At the ML-r2SCAN level, Ba<sub>4</sub>GeSbTe<sub>3</sub>Au<sub>3</sub> (P2/m, monoclinic) shows a plasma frequency of 1.54 eV.

At the ML-r²SCAN, quasi-harmonic to first order level, Ni3HgSc2 (I-4m2, no. 119) shows a mean linear thermal expansion at 300 K by r2SCAN of 13.3 10⁻⁶/K.

According to ML-HSE06, the CsCaCl<sub>3</sub>(11-1) surface (P1, triclinic) (from the bulk band edges) has an ionization potential of 7.91 eV.

At the ML-r²SCAN+rVV10 level, AcCu<sub>3</sub> (P-3, trigonal) shows an energy of formation of -0.10 eV per atom.